Approximate values from a learned model for possibly hypothetical materials (not first-principles results).

Cu2O(PbN2) (space group P-4m2) by ML-r2SCAN => modulus of rigidity (G) 31.4 GPa
RbAgSrTaO4F (space group P21/c) by ML-r2SCAN => modulus of rigidity (G) 26.8 GPa
In5Co3Ni3Ge (space group I-4m2) by ML-r2SCAN => modulus of rigidity (G) 51 GPa
La2AgZn7 (space group I4/mmm) by ML-r2SCAN => modulus of rigidity (G) 21.2 GPa
FeB2O4·2H2O (space group C2/c) by ML-r2SCAN => modulus of rigidity (G) 36.4 GPa
NbMnSc (space group Imma) by ML-r2SCAN => modulus of rigidity (G) 56 GPa
Li4Ca3Ge2N6 (space group C2/m) by ML-r2SCAN => modulus of rigidity (G) 72 GPa
Cu7Zn5 (space group Cm) by ML-r2SCAN => modulus of rigidity (G) 44.4 GPa
PuMn3Ni3Ge6Ir6 (space group Amm2) by ML-r2SCAN => modulus of rigidity (G) 77 GPa
Zn4S3BrCl (space group P21/c) by ML-r2SCAN+rVV10 => modulus of rigidity (G) 17.2 GPa
β-CoSO4 by ML-r2SCAN+U+rVV10 => modulus of rigidity (G) 46.2 GPa
ZrTa14Ir (space group P4/mmm) by ML-r2SCAN => modulus of rigidity (G) 62 GPa
CsTlSnH2F6 (space group P1) by ML-r2SCAN => modulus of rigidity (G) 6.1 GPa
TiBeB (space group Imma) by ML-r2SCAN => modulus of rigidity (G) 173 GPa
Ca2Ni2Rh (space group P4/mbm) by ML-r2SCAN => modulus of rigidity (G) 35.4 GPa
ScBeCoB2 (space group I-4m2) by ML-r2SCAN => modulus of rigidity (G) 134 GPa